These calculated values have been blurred a little, so none is exact

1. monoclinic HfO2, C at a site normally held by O adjacent to In on the Hf sublattice: approximate HSE06 (remark: the host may rearrange around C_O–In_Hf(+2)) transition level above valence band (+2/0) 3.68 eV
2. wurtzite AlN, nearest-neighbor pair of a N vacancy and the Al vacancy: approximate HSE06 +1/0 thermodynamic level (from VBM) 1.94 eV
3. wurtzite GaN, P_N-V_N pair: approximate HSE06 position of the +3/+1 level above the VBM 0.41 eV
4. α-Al2O3, empty Al lattice site paired with Y occupying one Al site at nearest-neighbour distance: approximate HSE06 (remark: Y_Al–v_Al(+1) can rearrange into a lower defect; the host may rearrange around Y_Al–v_Al(+1); Y_Al–v_Al can rearrange into a lower defect) +1/0 ionization level above the VBM 1.37 eV